Output of a DFT surrogate:

Calculations on a neutral vacancy on the Ta sublattice in Ta₃Sc₂Ge₄ (space group P2₁/c) (Ta-rich) with ML-r2SCAN yield an energy of formation of 2.10 eV.
With ML-r2SCAN, we obtain for a neutral O vacancy in CoTaO4 (space group I41md) (O-rich) an energy of formation of 3.37 eV.
With ML-r2SCAN, we obtain for a neutral vacancy on the O sublattice in double perovskite IrZnLa₂O₆ (O-rich) an energy of formation of 3.79 eV.
Calculations on a neutral vacancy on the As sublattice in CoTaAs₂ (space group Amm2) (As-rich) with ML-r2SCAN yield an energy of formation of 2.18 eV.
With ML-r2SCAN, we obtain for a neutral vacancy on the Ge sublattice in GeP (germanium phosphide) (space group I4mm) (Ge-rich) an energy of formation of 0.90 eV.
With ML-r2SCAN, we obtain for a neutral vacancy on the O sublattice in NaKSi₂O₅ (space group C2) (O-rich) an energy of formation of 5.55 eV.
Calculations on a neutral vacancy on the Sr sublattice in Sr₈Sb₅I (space group I4̄) (Sr-rich) with ML-r2SCAN+rVV10 yield an energy of formation of 3.42 eV.
Calculations on a neutral vacancy on the Fe sublattice in GaFe₃ (space group Pnma) (Fe-rich) with ML-r2SCAN yield an energy of formation of 1.11 eV.